Approximate values from a learned model (not calculations).

ML-r²SCAN on a learned potential's paths run on hexagonal Ca₂InAlO₅ (calcium indium aluminum oxide) in P6₃/mmc, no. 194, V_{Ca} migration, ion charge: 2, path: the easiest finished: migration energy = 1.3 eV